Formula	Space group	Method	Electron-phonon resistivity at 300 K [μΩ-cm]
SrGeAs	P4/nmm	ML-PBEsol+SOC	50
dysprosium cobalt boride (DyCo₄B)	P6/mmm	ML-r2SCAN	32.5
Y-Sc-Rh compound Y₃Sc₄Rh₄	Immm	ML-r2SCAN	82
chromium sulfide (Cr₁₉S₃₀)	P-1	ML-r2SCAN	200
Mg-Al-Zn-Pt compound Mg₈Al₃ZnPt₅	C2/m	ML-PBEsol+SOC	13.8
Ta-Cr compound TaCr₃	P4/mmm	ML-r2SCAN	9.3
SiPd₃	Cmc2₁	ML-PBEsol	21.7
scandium tantalum nitride (ScTa₃N₄)	Pm-3m	ML-r2SCAN	21.7
Sr3MgAg3	C2/m	ML-r2SCAN	29.4
hafnium germanide (HfGe)	Fm-3m	ML-PBEsol	23.9
lanthanum beryllium gallium germanide (La₂Be₂GaGe)	P6₃mc	ML-r2SCAN	67
Ca-Ag-Pt-Au compound Ca₂Ag₅Pt₃Au₁₈	R-3m	ML-r2SCAN	11.5
TiZn6PH2Pd7	Pmmm	ML-r2SCAN	25.8
yttrium hafnium nitride (Y₅Hf₃N₈)	C2/m	ML-r2SCAN	14.7
Hf2GeCaSe2	P-4m2	ML-r2SCAN	28.1
Mn4Co3Ni	I4/mmm	ML-r2SCAN	15.3